Approximate values: calculated results with some random noise added.

For Ni(111) on MgO(110) (rock salt structure) (remark: this method failed a lab check: a work of adhesion's change between two substrates), the work of separation W$_{sep}$ expected from approximate r2SCAN+rVV10 is 2.3 J m⁻².
In approximate r2SCAN+rVV10, the work of separation W$_{sep}$ associated with LaPd$_3$ (111) on a SrMg$_2$As$_2$ (0001) substrate (remark: this method failed a lab check: work of separation) is 1.87 J m⁻².
This section concerns P63/m Si3N4(10-10) on Pnma Sn2S3(001), whose work of separation W$_{sep}$ in approximate r2SCAN+rVV10 is 1.0 J m⁻².
The approximate r2SCAN+rVV10 number for the work of separation W$_{sep}$ of La$_2$TiO$_5$ (001) on a CaF$_2$ (110) substrate is about 1.21 J m⁻².
In the case of a TiN (001)/MoB (110) stack, the work of separation W$_{sep}$ from approximate r2SCAN+rVV10 is 2.13 J m⁻².
For Cu$_3$PSe$_4$ (110) on a MnF$_2$ (100) substrate, the approximate r2SCAN+rVV10 work of separation W$_{sep}$ is 0.68 J m⁻².
Evaluating the work of separation W$_{sep}$ for hexagonal BN (0001) on a RbLaO$_2$ (0001) substrate with approximate r2SCAN+rVV10 gives 0.01 J m⁻².
Turning to a NiAl (110)/YF$_3$ (001) stack (remark: this method failed a lab check: a work of adhesion's change between two substrates), the approximate r2SCAN+rVV10 work of separation W$_{sep}$ amounts to about 1.0 J m⁻².
Approximate r2SCAN+rVV10 predicts the work of separation W$_{sep}$ for AlB2-type YSi$_2$ (10$\bar{1}$0) on a TaB (010) substrate to be 3.8 J m⁻².
Property: work of separation W$_{sep}$; system: P63/mmc Tl(10-11) on Pnma MoGe2(001); approximate r2SCAN+rVV10 value: about 1.97 J m⁻².
Approximate r2SCAN+rVV10 | Ir$_2$P (100) on a Ru (10$\bar{1}$0) substrate | work of separation W$_{sep}$ | 5.4 J m⁻²
In this work, the work of separation W$_{sep}$ for YZn (100) on a PtSi (100) substrate at the approximate r2SCAN+rVV10 level is 3.61 J m⁻².
The predicted work of separation W$_{sep}$ for Sb$_2$Se$_3$ (100) on an InGaP$_2$ (100) [zincblende (110)] substrate, using approximate r2SCAN+rVV10, is about 0.11 J m⁻².
